- Ti2AuTe6 (P-31m): ML-DFT-r2SCAN E_coh per atom 3.46 eV/atom